Surrogate-model predictions

{"formula": "Si2N2O", "sg": "Cmc21", "case": "C on N's site next to S on N's site", "xc": "estimated HSE06", "binding energy of the complex (Fermi level in the middle of the gap, energy released on pairing) [eV]": 0.99}
{"formula": "gallium(III) nitride (GaN)", "case": "In–vacancy complex (In(Ga)–V(N))", "xc": "ML-HSE06", "binding energy of the complex ((In(Ga)–V(N)) (q = +2) from In(Ga) (q = 0) + V(N) (q = +2), energy released on pairing) [eV]": 0.39}
{"formula": "hafnon (hafnium orthosilicate)", "case": "Al–Y complex (Al(Si)–Y(Si))", "xc": "surrogate HSE06", "binding energy of the complex ((Al(Si)–Y(Si)) (q = +1) from Al(Si) (q = 0) + Y(Si) (q = +1), energy released on pairing) [eV]": 0.63}
{"formula": "silicon (Si)", "case": "O–H complex (O(Si)–H(i))", "xc": "ML-HSE06", "remark": "shallow levels aren't counted", "(+/0) thermodynamic transition level above the valence band edge [eV]": 0.81}
{"formula": "theta-aluminum oxide", "case": "Fe–H complex (Fe(i)–H(i))", "xc": "ML-HSE06", "binding energy of the complex ((Fe(i)–H(i)) (q = +3) from Fe(i) (q = +2) + H(i) (q = +1), energy released on pairing) [eV]": -0.95}
{"formula": "gallium(III) arsenide (GaAs)", "case": "Y–H complex (Y(Ga)–H(i))", "xc": "ML-estimated HSE06", "remark": "shallow levels aren't counted", "(+/-) thermodynamic transition level above the valence band edge [eV]": 0.88}
{"formula": "2H-WSe2", "sg": "P63/mmc", "case": "P on W's site next to P on W's site", "xc": "ML-HSE06", "binding energy of the complex (Fermi level at the conduction band minimum, energy released on pairing) [eV]": -0.28}
{"formula": "aluminum nitride (AlN)", "case": "C–Fe complex (C(N)–Fe(i))", "xc": "ML-predicted HSE06", "remark": "shallow levels aren't counted", "(2+/+) thermodynamic transition level above the valence band edge [eV]": 1.15}
{"formula": "cubic silicon carbide (SiC)", "sg": "F-43m", "case": "migration of the N(Si)–V(Si) pair, 3C, q = +3", "xc": "ML-r2SCAN", "migration barrier [eV]": 5.96}
{"formula": "C-type scandia", "case": "Sn incorporated on the Sc sublattice next to vanadium at an interstitial site", "xc": "estimated HSE06", "remark": "shallow levels aren't counted", "(2+/+) thermodynamic transition level above the valence band edge [eV]": 3.79}
{"formula": "zinc(II) oxide (ZnO)", "case": "Ag–Ni complex (Ag(Zn)–Ni(i))", "xc": "surrogate HSE06", "binding energy of the complex (Fermi level at the valence band maximum, energy released on pairing) [eV]": 0.26}
{"formula": "diamond-cubic Ge", "sg": "Fd-3m", "case": "vanadium (V, which isn't a vacancy) on Ge's site next to interstitial Be", "xc": "ML-estimated HSE06", "binding energy of the complex ((vanadium(Ge)–Be(i)) (q = +1) from vanadium(Ge) (q = +1) + Be(i) (q = 0), energy released on pairing) [eV]": 1.24}
{"formula": "α-quartz SiO2", "sg": "P3221", "case": "S on O's site next to Sr on Si's site", "xc": "surrogate HSE06", "binding energy of the complex ((S(O)–Sr(Si)) (q = 0) from S(O) (q = 0) + Sr(Si) (q = 0), energy released on pairing) [eV]": 3.63}
{"formula": "hexagonal molybdenum disulphide (MoS2)", "sg": "P63/mmc", "case": "migration of the I interstitial, bulk 2H, q = -1", "xc": "ML-predicted HSE06", "migration barrier [eV]": 1.08}
{"formula": "indium(III) phosphide (InP)", "case": "vacancy–Li complex (V(P)–Li(i))", "xc": "ML-predicted HSE06", "binding energy of the complex (neutral pair from neutral constituents, energy released on pairing) [eV]": 1.06}
{"formula": "magnesia (MgO)", "case": "Br–P complex (Br(O)–P(O))", "xc": "ML-HSE06", "remark": "shallow levels aren't counted", "(6+/4+) thermodynamic transition level above the valence band edge [eV]": 0.11}